Surrogate-model predictions

| Crystal | Space group | Case | Theory | Remark | Result |
|---|---|---|---|---|---|
| bixbyite Y2O3 | - | nearest-neighbour configuration of substitutional N on the O site and Na on the Y sublattice | estimated HSE06 | shallow levels aren't counted | ε(+4/+3) − E_V 0.41 eV |
| 4H-SiC | - | 1NN complex of the Ti_Si substitutional defect with the Ni interstitial | ML-predicted HSE06 | shallow levels aren't counted | +1/0 ionization level above the VBM 1.02 eV |
| rhombohedral LaAlO3 | - | Ga_O-Sn_Al pair | surrogate HSE06 | shallow levels aren't counted | +1/0 charge-state transition energy above the VBM 2.95 eV |
| rutile SnO2 | P42/mnm | Cu_i-N_i pair | ML-predicted HSE06 | shallow levels aren't counted | transition level above valence band (+2/+1) 1.41 eV |
| HfZrO4 | Pc | substitutional Ga on the Zr site immediately neighbouring Si at a site normally held by Hf, an ordered alloy | ML-estimated HSE06 | shallow levels aren't counted | thermodynamic -1/-3 level above the valence band 5.14 eV |
| crystalline InGaZnO4, with Ga and Zn ordered in rows | - | complex of a calcium atom occupying a zinc site and substitutional tellurium on the oxygen sublattice | estimated HSE06 | shallow levels aren't counted | transition level above valence band (+2/+1) 1.27 eV |
| θ-Al2O3 | - | one P atom in place of a host Al atom and one Fe atom in an interstitial position side by side | ML-estimated HSE06 | shallow levels aren't counted | +3/+2 ionization level above the VBM 2.84 eV |
| sinoite (Si2N2O) | - | nearest-neighbor pair of interstitial C and a P_N substitution | ML-predicted HSE06 | shallow levels aren't counted | (+1/0) level measured from the valence band maximum 2.33 eV |
| wurtzite GaN | - | Ga interstitial directly beside one Be atom in place of a host Ga atom | surrogate HSE06 | shallow levels aren't counted | location of ε(+2/0) above the valence band edge 2.94 eV |
| bixbyite In2O3 | - | N on O's site next to interstitial Fe | estimated HSE06 | shallow levels aren't counted | ε(+1/0) above the valence band maximum 2.49 eV |
| hafnon, HfSiO4 | - | F atom at an interstitial site beside Na in place of one Si atom | estimated HSE06 | shallow levels aren't counted | -2/-3 ionization level above the VBM 3.24 eV |
| quartz (SiO2) | P3221 | C in place of one Si atom next to Cd on the Si site | ML-estimated HSE06 | shallow levels aren't counted | energy of the 0/-1 transition above the valence band top 1.98 eV |
| In0.5Ga0.5As, with In and Ga in alternate (001) planes (the real alloy is mostly random) | - | Al_In substitutional defect and P at a site normally held by Ga side by side | ML-HSE06 | shallow levels aren't counted | thermodynamic charge transition level (+2/+1) from the valence band 0.45 eV |
| zinc-blende GaAs | - | first-neighbour pair formed by Cl occupying one As site and one Co atom in an interstitial position | ML-estimated HSE06 | shallow levels aren't counted | transition level for +1/-1 relative to the VBM 1.34 eV |
| cubic diamond (C) | - | Te on the C sublattice and one C atom in an interstitial position side by side | ML-estimated HSE06 | shallow levels aren't counted | 0/-1 thermodynamic level (from VBM) 4.51 eV |
| bulk 2H-WSe2 | - | B on W's site next to interstitial F | estimated HSE06 | shallow levels aren't counted | -1/-2 level relative to the VBM 0.68 eV |
| monoclinic HfO2 | P21/c | nearest-neighbour configuration of Cu at an interstitial site and the Al_Hf substitutional defect | ML-estimated HSE06 | shallow levels aren't counted | ε(+2/+1) above the valence band maximum 0.81 eV |
| 2H-MoS2 | - | Cu on Mo's site next to W on Mo's site | surrogate HSE06 | shallow levels aren't counted | -1/-2 thermodynamic level (from VBM) 0.74 eV |
| zinc-blende ZnSe | - | complex of Sc on the Zn site and Sc on the Zn site | ML-predicted HSE06 | shallow levels aren't counted | ε(+2/+1) − E_V 2.31 eV |
| diamond-cubic Ge | - | vacancy on the Ge sublattice immediately neighbouring K at an interstitial site | ML-estimated HSE06 | shallow levels aren't counted | -2/-3 charge-state transition energy above the VBM 0.5 eV |
| diamond cubic Si | - | single Ni interstitial directly beside one Si atom in an interstitial position | estimated HSE06 | shallow levels aren't counted | 0/-1 level relative to the VBM 1.04 eV |
| β-Si3N4 | - | first-neighbour pair formed by the Li_Si substitutional defect and C substituting for N | estimated HSE06 | shallow levels aren't counted | transition level above valence band (-2/-3) 3.78 eV |
| zinc-blende CdTe | - | substitutional C on the Cd sublattice next to a Mg atom occupying a Cd site | ML-predicted HSE06 | shallow levels aren't counted | position of the +2/0 level above the VBM 0.89 eV |
| rutile (TiO2) | - | substitutional Fe on the Ti site next to Al occupying one Ti site | ML-predicted HSE06 | shallow levels aren't counted | transition level above valence band (-1/-2) 1.03 eV |
| wurtzite ZnO | - | nearest-neighbour configuration of Mo occupying one Zn site and Cu substituting for Zn | ML-estimated HSE06 | shallow levels aren't counted | ε(+2/+1) referenced to the valence band edge 1.71 eV |
| monoclinic Ga2O3 | - | C-on-O substitution with interstitial K as its nearest neighbour | ML-HSE06 | shallow levels aren't counted | energy of the +1/-1 transition above the valence band top 3.31 eV |
| zinc-blende ZnS | - | substitutional Ag on the Zn sublattice paired with a Cr_i interstitial | ML-estimated HSE06 | shallow levels aren't counted | ε(+1/0) − E_V 1.49 eV |
| bulk hexagonal BN | - | I replacing a N atom next to substitutional La on the B sublattice | ML-HSE06 | shallow levels aren't counted | +2/+1 ionization level above the VBM 2.61 eV |
| C-type Sc2O3 | - | single Nb atom replacing Sc as a nearest neighbour of interstitial Cr | ML-predicted HSE06 | shallow levels aren't counted | thermodynamic charge transition level (0/-1) from the valence band 5.25 eV |
| wurtzite AlN | P63mc | As_N substitutional defect as a nearest neighbour of a single Ni atom replacing Al | ML-predicted HSE06 | shallow levels aren't counted | transition level for +3/+2 relative to the VBM 0.24 eV |
| monoclinic ZrO2 | - | Be on the Zr site paired with N replacing an O atom | ML-predicted HSE06 | shallow levels aren't counted | +5/+3 ionization level above the VBM 0.99 eV |
| wurtzite BeO | - | one Li atom in an interstitial position in the first coordination shell of the Se_O substitutional defect | ML-estimated HSE06 | shallow levels aren't counted | energy of the +2/+1 transition above the valence band top 1.06 eV |